According to ML-HSE06 + SOC, the In0.125Al0.875As0.5P0.5/In0.0625Al0.9375As0.9375P0.0625 heterojunction (substrate: AlSb(001)) (remark: this method failed a lab check) has a conduction band offset Ec(In0.0625Al0.9375As0.9375P0.0625) − Ec(In0.125Al0.875As0.5P0.5) of 0.1 eV.
At the ML-HSE06 + SOC level, Hg0.0625Cd0.9375S0.75Te0.25/In0.4375Ga0.5625As0.25Sb0.75 on InAs(001) (remark: this method failed a lab check) shows a conduction band offset Ec(In0.4375Ga0.5625As0.25Sb0.75) − Ec(Hg0.0625Cd0.9375S0.75Te0.25) of 0.2 eV.
According to ML-HSE06 + SOC, the InGaAs (68.75% In)/Al0.4375Ga0.5625As0.75Sb0.25 heterojunction (substrate: In0.25Ga0.75As(001)) (remark: this method failed a lab check) has a conduction band offset Ec(Al0.4375Ga0.5625As0.75Sb0.25) − Ec(In0.6875Ga0.3125As) of 0.9 eV.
According to ML-HSE06 + SOC, the InAlN (12.5% In)/AlGaN (81.25% Al) heterojunction (substrate: GaN(10−10)) (remark: this method failed a lab check) has a conduction band offset Ec(Al0.8125Ga0.1875N) − Ec(In0.125Al0.875N) of 0.3 eV.
At the ML-HSE06 + SOC level, the In0.8125Al0.0625Ga0.125Sb/InSb heterojunction (substrate: InSb(110)) (remark: this method failed a lab check) shows a conduction band offset Ec(InSb) − Ec(In0.8125Al0.0625Ga0.125Sb) of 0.0 eV.
According to ML-HSE06 + SOC, the In0.9375Al0.0625As0.875Sb0.125/In0.3125Al0.6875As0.25Sb0.75 heterojunction (substrate: InAs(001)) (remark: this method failed a lab check) has a conduction band offset Ec(In0.3125Al0.6875As0.25Sb0.75) − Ec(In0.9375Al0.0625As0.875Sb0.125) of 1.2 eV.
At the ML-HSE06 + SOC level, In0.875Al0.125P0.625Sb0.375/InAs on Al0.75Ga0.25Sb(001) (remark: this method failed a lab check) shows a conduction band offset Ec(InAs) − Ec(In0.875Al0.125P0.625Sb0.375) of -0.6 eV.
At the ML-HSE06 + SOC level, the Ge/InGaP (43.75% In) heterojunction (substrate: In0.5Ga0.5As(110)) (remark: this method failed a lab check) shows a conduction band offset Ec(In0.4375Ga0.5625P) − Ec(Ge) of 0.4 eV.
At the ML-HSE06 + SOC level, the AlGaAs (12.5% Al)/InAlAs (81.25% In) heterojunction (substrate: In0.9375Ga0.0625P(001)) (remark: this method failed a lab check) shows a conduction band offset Ec(In0.8125Al0.1875As) − Ec(Al0.125Ga0.875As) of -0.2 eV.
According to ML-HSE06 + SOC, the Hg0.125Zn0.5Mg0.375S0.6875Se0.3125/GaAsP (93.75% P) heterojunction (substrate: GaAs(110)) (remark: this method failed a lab check) has a conduction band offset Ec(GaAs0.0625P0.9375) − Ec(Hg0.125Zn0.5Mg0.375S0.6875Se0.3125) of 0.2 eV.
According to ML-HSE06 + SOC, the ZnCdSe (43.75% Zn)/InAlAs (62.5% In) heterojunction (substrate: ZnTe(001)) (remark: this method failed a lab check) has a conduction band offset Ec(In0.625Al0.375As) − Ec(Zn0.4375Cd0.5625Se) of 0.1 eV.
At the ML-HSE06 + SOC level, the InGaAs (12.5% In)/In0.125Ga0.875As0.75P0.25 heterojunction (substrate: GaAs(110)) (remark: this method failed a lab check) shows a conduction band offset Ec(In0.125Ga0.875As0.75P0.25) − Ec(In0.125Ga0.875As) of 0.1 eV.